Machine-learning estimates, not calculations

Within ML-HSE, a hafnium-site vacancy adjacent to interstitial nitrogen (V_Hf–N_i) in monoclinic hafnium oxide (space group P21/c) (remark: shallow levels aren't counted) is found to have a trap level E_t − E_v (+1/-1) of 1.95 eV.